Values estimated by a neural network for possibly hypothetical materials.

a (11-1)-oriented Na<sub>3</sub>AlF<sub>6</sub> surface (space group C2/m) was studied in ML-DFT-r2SCAN, where its E<sub>vac</sub> − E<sub>VBM</sub> equals 7.79 eV.
a (20-1)-oriented C<sub>32</sub>H<sub>22</sub>O<sub>2</sub> surface (space group P-1) was studied in ML-r2SCAN+rVV10, where its E<sub>vac</sub> − E<sub>VBM</sub> equals 4.99 eV.
a (102)-oriented AlLaN<sub>2</sub> surface (space group I-42d) was studied in ML-DFT-r2SCAN, where its E<sub>vac</sub> − E<sub>VBM</sub> equals 3.26 eV.
Within ML-DFT-r2SCAN, the (10-12) surface of In5AsSe9 (space group P63cm) is found to have an E<sub>vac</sub> − E<sub>VBM</sub> of 5.55 eV.
The (11-20) surface of BaAs2O6 (space group P63/mcm) was studied in ML-DFT-r2SCAN, where its E<sub>vac</sub> − E<sub>VBM</sub> equals 7.22 eV.
Within ML-r2SCAN+U, a (20-1)-oriented CaMn<sub>4</sub>O<sub>8</sub> surface (space group C2/m) is found to have an E<sub>vac</sub> − E<sub>VBM</sub> of 4.77 eV.
Within ML-DFT-r2SCAN, a (10-11)-oriented Fr<sub>2</sub>KGa<sub>3</sub>F<sub>12</sub> surface (space group R-3m) is found to have an E<sub>vac</sub> − E<sub>VBM</sub> of 7.66 eV.
a (110)-oriented SiS<sub>2</sub> surface (space group I-42d) was studied in ML-DFT-r2SCAN, where its E<sub>vac</sub> − E<sub>VBM</sub> equals 6.87 eV.
The (001) surface of RbTlBrClO6 (space group P-1) was studied in ML-DFT-r2SCAN, where its E<sub>vac</sub> − E<sub>VBM</sub> equals 6.68 eV.
Within ML-DFT-r2SCAN, the (11-20) surface of CaZn3Te4 (space group P3m1) is found to have an E<sub>vac</sub> − E<sub>VBM</sub> of 5.25 eV.
The (102) surface of InAl3Sb4 (space group I-42m) was studied in ML-r2SCAN+rVV10, where its E<sub>vac</sub> − E<sub>VBM</sub> equals 5.07 eV.
a (031)-oriented BeGe<sub>2</sub>P<sub>2</sub> surface (space group F222) was studied in ML-r2SCAN+rVV10, where its E<sub>vac</sub> − E<sub>VBM</sub> equals 5.24 eV.
a (0001)-oriented Sr<sub>3</sub>Al<sub>4</sub>B<sub>2</sub>Se<sub>8</sub>S<sub>4</sub> surface (space group P-31c) was studied in ML-r2SCAN+rVV10, where its E<sub>vac</sub> − E<sub>VBM</sub> equals 5.97 eV.
a (001)-oriented Ag<sub>2</sub>Ba<sub>2</sub>ScB<sub>3</sub>N<sub>6</sub> surface (space group Fmmm) was studied in ML-DFT-r2SCAN, where its E<sub>vac</sub> − E<sub>VBM</sub> equals 2.62 eV.
a (11-20)-oriented ordered FeSe<sub>0.25</sub>S<sub>0.75</sub> surface (space group R3m) was studied in ML-DFT-r2SCAN, where its E<sub>vac</sub> − E<sub>VBM</sub> equals 5.26 eV.
a (11-22)-oriented Cs<sub>3</sub>TcF<sub>7</sub> surface (space group P6<sub>3</sub>/mmc) was studied in ML-DFT-r2SCAN, where its E<sub>vac</sub> − E<sub>VBM</sub> equals 4.56 eV.